Neural-network predictions for materials that may not exist:

With ML-r²SCAN+rVV10, we obtain for amorphous Co44Ba19Ti19Y18 oxynitride with 16% N (remark: a learned potential made the glass) a density (d) of 5.13 g/cm³.
Calculations on Al–B–O–N glass (40.5 at.% Al, 5 at.% B, 27.3 at.% O and 27.3 at.% N) with ML-r²SCAN+rVV10 (remark: a learned potential made the glass) yield a density (d) of 2.99 g/cm³.
Calculations on amorphous Se0.57S0.24Ge0.19 with ML-r²SCAN+rVV10 (remark: a learned potential made the glass) yield a density (d) of 3.67 g/cm³.
With ML-r²SCAN+rVV10, we obtain for amorphous Si0.59Li0.25P0.1Mg0.06O1.62 (remark: a learned potential made the glass) a density (d) of 2.35 g/cm³.
With ML-r²SCAN+rVV10, we obtain for amorphous Si0.32Ga0.24Ta0.22Zn0.22O1.77 (remark: a learned potential made the glass) a density (d) of 4.91 g/cm³.
Calculations on Ni0.63Ti0.37 glass with ML-DFT-r2SCAN (remark: a learned potential made the glass) yield a density (d) of 7.21 g/cm³.
Calculations on amorphous As17Ge31Sb19Te33 with ML-r²SCAN+rVV10 (remark: a learned potential made the glass) yield a density (d) of 5.55 g/cm³.
With ML-r²SCAN+rVV10, we obtain for amorphous Te49As16Se30S5 (remark: a learned potential made the glass) a density (d) of 5.08 g/cm³.
Calculations on amorphous Ge27Sb11Te35Se27 with ML-r²SCAN+rVV10 (remark: a learned potential made the glass) yield a density (d) of 5.14 g/cm³.
Calculations on amorphous Al0.75P0.13Mg0.12O1.57 with ML-r²SCAN+rVV10 (remark: a learned potential made the glass) yield a density (d) of 3.00 g/cm³.
With ML-r²SCAN+rVV10, we obtain for amorphous As24B6Te55Se15 (remark: a learned potential made the glass) a density (d) of 5.14 g/cm³.
Calculations on amorphous Ge27S55Te18 with ML-r²SCAN+rVV10 (remark: a learned potential made the glass) yield a density (d) of 3.33 g/cm³.
With ML-r²SCAN+rVV10, we obtain for amorphous La82Si18 oxynitride with 50% N (remark: a learned potential made the glass) a density (d) of 5.89 g/cm³.
Calculations on amorphous La0.72K0.28O1.22 with ML-r²SCAN+rVV10 (remark: a learned potential made the glass) yield a density (d) of 5.41 g/cm³.
Calculations on Ta0.63Si0.24Al0.13 glass with ML-DFT-r2SCAN (remark: a learned potential made the glass) yield a density (d) of 12.41 g/cm³.
Calculations on amorphous Te0.7Hf0.16Sb0.14 with ML-r²SCAN+rVV10 (remark: a learned potential made the glass) yield a density (d) of 6.39 g/cm³.
Calculations on amorphous Sb32Sn10Te30S28 with ML-r²SCAN+rVV10 (remark: a learned potential made the glass) yield a density (d) of 5.23 g/cm³.
With ML-r²SCAN+rVV10, we obtain for amorphous Se0.46Ga0.38S0.16 (remark: a learned potential made the glass) a density (d) of 4.40 g/cm³.
Calculations on amorphous Hf0.59Ta0.26Zr0.12Pb0.03O2.1 with ML-r²SCAN+rVV10 (remark: a learned potential made the glass) yield a density (d) of 8.59 g/cm³.
With ML-r²SCAN+rVV10, we obtain for amorphous Ge25Te75 (remark: a learned potential made the glass) a density (d) of 5.41 g/cm³.
With ML-r²SCAN+rVV10, we obtain for amorphous Si0.65Ca0.3B0.05O1.68 (remark: a learned potential made the glass) a density (d) of 2.57 g/cm³.
With ML-r²SCAN+rVV10, we obtain for amorphous Al0.48In0.26Si0.15Ga0.11O1.57 (remark: a learned potential made the glass) a density (d) of 4.28 g/cm³.
Calculations on amorphous TeZrOx (Te:Zr = 64:36) with ML-r²SCAN+rVV10 (remark: a learned potential made the glass) yield a density (d) of 5.28 g/cm³.
With ML-r²SCAN+rVV10, we obtain for amorphous Ge18Sb10S39Te33 (remark: a learned potential made the glass) a density (d) of 4.27 g/cm³.
With ML-r²SCAN+rVV10, we obtain for amorphous Se0.48Ge0.32Ga0.13Nb0.07 (remark: a learned potential made the glass) a density (d) of 4.88 g/cm³.
With ML-r²SCAN+rVV10, we obtain for amorphous Sb34Hf7S59 (remark: a learned potential made the glass) a density (d) of 4.31 g/cm³.
With ML-r²SCAN+rVV10, we obtain for amorphous Hf88Ba12 oxynitride with 50% N (remark: a learned potential made the glass) a density (d) of 9.28 g/cm³.
Calculations on amorphous Si72Zr21Al7 oxynitride with 39% N with ML-r²SCAN+rVV10 (remark: a learned potential made the glass) yield a density (d) of 3.33 g/cm³.
Calculations on amorphous zirconium lanthanum oxynitride (Zr0.83La0.17O1.277N0.426) with ML-r²SCAN+rVV10 (remark: a learned potential made the glass) yield a density (d) of 5.67 g/cm³.
With ML-r²SCAN+rVV10, we obtain for gallium-indium glass (75 at.% Ga and 25 at.% In) (remark: a learned potential made the glass) a density (d) of 6.12 g/cm³.
Calculations on amorphous silicon yttrium oxynitride (Si0.85Y0.15O1.784N0.094) with ML-r²SCAN+rVV10 (remark: a learned potential made the glass) yield a density (d) of 2.74 g/cm³.
With ML-r²SCAN+rVV10, we obtain for amorphous B0.71Si0.19Mg0.1O1.55 (remark: a learned potential made the glass) a density (d) of 2.05 g/cm³.